# Approximate values from a learned model for materials that may not exist (not simulated directly)

Ba2Pd4ZnIn3 in #115; ML-r²SCAN; electrical resistivity times electron mean free path (ρ·λ) for transport along the best axis 13 ×10⁻¹⁶ Ω m²
RbZn(HIO3)2Cl in #13; ML-r²SCAN; electron DOS mass mde 2.3 m₀
Sr2Ga3B4Ge in #115; ML-r²SCAN; density of states at the Fermi energy 0.20 per eV per atom
gold (111)/thallium bismuth telluride (10-11) stack, lattice match 4; ML-r2SCAN+rVV10 with HSE06 band edges (remark: this method failed a lab check); p-type SBH 0.4 eV
ScBe6In2Si3Ge3N15 in #40; ML-r²SCAN; D_calc 4.7 g cm⁻³
CuAu (101) on CrB-type vanadium monoboride (101); ML-r2SCAN+rVV10; interface spacing 1.7 Å
NaLuSe2 in #166, calculated at 300 K; ML-r2SCAN+rVV10; thermal-conductivity-weighted median phonon group velocity 1.9 km/s
Fm-3m Au(110) on Ibam Ba2ZnBi2(010); ML-r2SCAN+rVV10 with HSE06 band edges (remark: this method failed a lab check); p-type SBH -0.1 eV
Nb14GeIr in #65; ML-r²SCAN; reflectance at 450 nm 56 %
Ca3ZrScRu5 in R-3m; ML-r²SCAN; reflectance at the dip minimum 43 %
Ti4Sb2P in #140; ML-r²SCAN; electrical resistivity times electron mean free path (ρ·λ) for transport along the best axis 16 ×10⁻¹⁶ Ω m²
La4Y3Al2Si2Ag3B in #123; ML-r²SCAN; opaque-surface solar absorptance α_sol 46 %
Ni3V(AsO4)4 in Pm; ML-r2SCAN+U; degree of spin polarisation at the Fermi energy 100 %
MgGaAlO4 in #91, neutral O vacancy; ML-r²SCAN; net magnetic moment of the vacancy supercell relative to the pristine supercell 0.00 μB
In5PbSb3Te in P1; ML-r2SCAN+rVV10; cohesive energy 2.9 eV atom⁻¹
CrLa4TeSe2 in #10; ML-r²SCAN; E_coh with spin-orbit coupling 4.9 eV atom⁻¹
Y2WO6 in #162, calculated at 300 K; ML-r²SCAN; 90% thermal conductivity accumulation frequency 180 1/cm
RbCaP3O9 in #188; ML-r²SCAN; band center of the strongest IR absorption 1057 1/cm
cubic perovskite RbCaBr3; ML-r²SCAN; Debye temperature (ΘD) 191 K
Y2La2Hg2O in #139; ML-r²SCAN; average volume per atom 25 Å³/atom
lutetium niobate (010)/antimony trisulfide (100); ML-r2SCAN+rVV10 with HSE06 band edges; band offset CBM(LuNbO4) − CBM(Sb2S3) 0.8 eV
Co3MnC4 in I-42m; ML-r²SCAN; maximum plasma frequency 3.9 eV
Ca6MgVTe3Se5 in #8; ML-r2SCAN+rVV10 shifted to the HSE06 gap; direct absorption edge (α = 1 μm⁻¹) 2.9 eV
CaAuAl2 in #63; ML-r²SCAN; reflectance at 450 nm 56 %